Crystal & Space group & Method & Bulk modulus under hydrostatic loading [GPa] \\
\hline
orthorhombic Hf₃ZrV₈Bi₄O₃₂ & Pca2₁ & ML-r2SCAN & 101 \\
cubic Mg₂CO₄ & Fd-3m & ML-r2SCAN & 148 \\
rhombohedral Au₂CS₂ & R-3m & ML-r2SCAN+rVV10 & 33 \\
orthorhombic Zr₂Pt₃Mg₂ & Pmma & ML-r2SCAN & 129 \\
tetragonal Ba₅Y₂O₂ & P4/mmm & ML-r2SCAN+rVV10 & 27 \\
hexagonal Y₃Mg₃Rh₂Zn & P-62m & ML-r2SCAN & 75 \\
rhombohedral Sr₂Ir₃Au & R-3m & ML-r2SCAN & 137 \\
tetragonal Zr₅SiGa₂ & I4/mcm & ML-r2SCAN & 118 \\
ZrMn4Pt & F-43m & ML-r2SCAN & 96 \\
rhombohedral Y₃Se₂ & R-3m & ML-r2SCAN+rVV10 & 69 \\
hexagonal Zr₆RhZn₂ & P-62m & ML-r2SCAN & 107 \\
CaCu5Si2 & Immm & ML-r2SCAN & 103 \\